- Mg2ZnSeS2 (Cmc2_1), N_{Se} center, under the most favorable growth conditions for the defect: ML-r2SCAN with HSE06 band edges (remark: further charges may be stable) formation energy (EF = Eg/2) 1.86 eV
- Sr4Se3O (Pmn21), Se on Sr's site, in the growth that favours it most: ML-r2SCAN+rVV10 with HSE06 band edges (remark: further charges may be stable) formation energy (EF = Eg/2) 2.31 eV
- Mg4Se3S (Pmn2_1), Al_{Mg} center, under the most favorable growth conditions for the defect: ML-r2SCAN+rVV10 with HSE06 band edges (remark: further charges may be stable) formation energy (EF = Eg/2) -0.41 eV
- Ca4Hf2O7F2 (P2_1/c), Al_{Hf} center, under the most favorable growth conditions for the defect: ML-r2SCAN with HSE06 band edges (remark: further charges may be stable) formation energy (EF = Eg/2) 0.75 eV
- Hf7TiO16 (P1), Dy_{Hf} center, under the most favorable growth conditions for the defect: ML-r2SCAN with HSE06 band edges (remark: further charges may be stable) formation energy (EF = Eg/2) 0.53 eV
- Sn2(SO4)3 (P-1), Cl_{O} center, under the most favorable growth conditions for the defect: ML-r2SCAN+rVV10 with HSE06 band edges (remark: further charges may be stable) formation energy (EF = Eg/2) 1.88 eV
- Ag2CdGeTeSe3 (Cm), N_{Se} center, under the most favorable growth conditions for the defect: ML-r2SCAN+rVV10 with HSE06 band edges (remark: further charges may be stable) formation energy (EF = Eg/2) 2.90 eV
- Al4SbAs3 (P-43m), Sr_{Al} center, under the most favorable growth conditions for the defect: ML-r2SCAN+rVV10 with HSE06 band edges (remark: further charges may be stable) formation energy (EF = Eg/2) 2.90 eV
- Mg6Mn3Zn6W3N16 (F-43m), N_{Mn} center, under the most favorable growth conditions for the defect: ML-r2SCAN with HSE06 band edges (remark: further charges may be stable) formation energy (EF = Eg/2) 5.28 eV
- CaSnO3 (Imma), N_{O} center, under the most favorable growth conditions for the defect: ML-r2SCAN with HSE06 band edges (remark: further charges may be stable) formation energy (EF = Eg/2) 3.05 eV
- CdZn3Te4 (P-43m), Sm_{Cd} center, under the most favorable growth conditions for the defect: ML-r2SCAN+rVV10 with HSE06 band edges (remark: further charges may be stable) formation energy (EF = Eg/2) 1.76 eV
- scheelite-type SrZnF4, Li_{Sr} center, under the most favorable growth conditions for the defect: ML-r2SCAN with HSE06 band edges (remark: further charges may be stable) formation energy (EF = Eg/2) -0.46 eV
- Ba8In8O19 (Cm), Cl_{O} center, under the most favorable growth conditions for the defect: ML-r2SCAN with HSE06 band edges (remark: further charges may be stable) formation energy (EF = Eg/2) 1.07 eV
- CoP3 (Im-3), O_{P} center, under the most favorable growth conditions for the defect: ML-r2SCAN with HSE06 band edges (remark: further charges may be stable) formation energy (EF = Eg/2) 2.15 eV
- GeSiS4 (I-4), Mn_{Ge} center, under the most favorable growth conditions for the defect: ML-r2SCAN with HSE06 band edges (remark: further charges may be stable) formation energy (EF = Eg/2) 1.11 eV
- CdZnGe2P4 (I-4), interstitial H: an ML model of the study of a defect (r2SCAN, against HSE06's band edges) (remark: further charges may be stable) ΔEf of the defect at midgap under optimal growth conditions for its formation 1.61 eV